Rough figures, taken from calculations and perturbed at random

crystal  space group  case  functional  remark  result
ordered Hf0.5Zr0.5O2  Pc  Be_i diffusion, ordered ferroelectric, +2 charge state  approximate r2SCAN  -  migration energy (Em) parallel to [1 0 0] 0.5 eV
Rh  Fm-3m  Al–vacancy pair moving on the Rh sublattice, fcc  approximate r2SCAN  -  migration energy (Em) for three-dimensional transport 1.7 eV
AlN  P63mc  Ga–vacancy pair moving on the Al sublattice, wurtzite, -3 charge state  approximate r2SCAN  -  migration barrier in the (0 0 1) plane 1.68 eV
InP  F-43m  Ti_i diffusion, zinc-blende, +4 charge state  approximate HSE06  -  migration energy (Em) for three-dimensional transport 2.18 eV
Sc2O3  Ia-3  Ti–vacancy pair moving on the Sc sublattice, bixbyite, -2 charge state  approximate HSE06  -  migration energy (Em) for three-dimensional transport 3 eV
InGaZnO4  P2/m  Sb_i diffusion, ordered crystalline, +3 charge state  approximate r2SCAN  In r2SCAN a form with the displaced host atom further from the guest, or the host further rearranged, lies up to 0.3 eV below the lowest compact form  migration energy (Em) parallel to [0 1 0] 0.84 eV
BN  F-43m  Fe_i diffusion, zinc-blende, neutral, unpaired electrons: 2  approximate r2SCAN  -  migration energy (Em) for three-dimensional transport 1.11 eV
ZrO2  P21/c  N–vacancy pair moving on the O sublattice, monoclinic, -1 charge state  approximate r2SCAN  -  migration energy (Em) parallel to [0 1 0] 2.67 eV